Q: What does ML-r2SCAN give for amorphous Hf72Al19Ta9 oxide (remark: a learned potential made the glass)?
A: The static relative permittivity is 17.5.

Task: estimate the ML-r2SCAN result for amorphous W38In35Sn18Zn9 oxide (remark: a learned potential made the glass).
Answer: static relative permittivity 13.8

Q: What does ML-r2SCAN give for amorphous Sn63Ga28Zn9 oxide (remark: a learned potential made the glass)?
A: The static relative permittivity is 13.9.

Task: estimate the ML-r2SCAN result for amorphous Al2O3-BaO-SiO2-ZrO2 (molar ratio 50.4:19.5:18:12) (remark: a learned potential made the glass).
Answer: static relative permittivity 9.4